Surrogate-model predictions for materials that may not exist (not simulated directly).

When Ba2PbS4 in P21/c is calculated with ML-r²SCAN and r²SCAN+rVV10, the static relative permittivity is 15.3.

We ran ML-HSE06 on RbTl2Cu6F27 in C2/c and found that its predicted energy gap is 2.15 eV.

When 1L PbI2 in contact with TaN(110) is calculated with ML-r²SCAN+rVV10, the work per unit area to rigidly separate the interface is 2.37 J m⁻².

When an Ag2HfTe3(3 1 1) slab in C2/m (from the bulk band edges) is calculated with ML-r²SCAN, the ionization potential (IP) is 5.04 eV.

We ran ML-r²SCAN+rVV10 on B9H7SrS in P212121 and found that its electron band mass is 2.07 m_0.

When In-site Er in In2P4SnZn in #121 is calculated with an ML model of the study of a defect (r²SCAN, against HSE06's band edges) (remark: further charges may be stable), the formation energy of the defect with the Fermi level at mid-gap, under growth conditions that favour it is 1.76 eV.

We ran an ML model of a dielectric-dependent hybrid + SOC on the Sr0.5Ca0.5SnO3/YAlO3 interface, pseudomorphic on AgTaO3(001) (remark: this method failed a lab check) and found that its valence band offset ΔEv (positive if lower in the second layer) is -0.62 eV.

When Ga(010) on BaO(001) (rock salt structure) is calculated with ML-r²SCAN+rVV10 with HSE06 band edges, the n-SBH is 1.33 eV.

When Al0.9375Ga0.0625As/CdS0.5625Se0.4375 on InP(001) is calculated with ML-HSE06 + SOC (remark: this method failed a lab check), the conduction band offset ΔEc (positive if lower in the first layer) is -0.81 eV.

When OsGa2 in Fddd is calculated with ML-HSE06, the electronic dielectric constant is 19.4.

We ran ML-r²SCAN on K12Zn2HgBi4P2 in R-3m and found that its modulus of elasticity in shear is 7.4 GPa.

When BaSrAgP2Au in P-1 is calculated with ML-r²SCAN+rVV10, the mean linear CTE at 300 K is 14.5 ppm/°C.

When Ti3Au5 in Pmm2 is calculated with ML-r²SCAN, the predicted energy gap is 0.00 eV.

When crystalline IrW on amorphous HfO2 is calculated with ML-r²SCAN (remark: a learned potential made the glass), the unrelaxed Wad is 2.91 J m⁻².

When 1L SnS in contact with In(001) is calculated with ML-r²SCAN+rVV10, the work per unit area to rigidly separate the interface is 0.47 J m⁻².

When MgBeSi2Sb2As2 in Cc is calculated with ML-r²SCAN, the electronic dielectric constant is 11.0.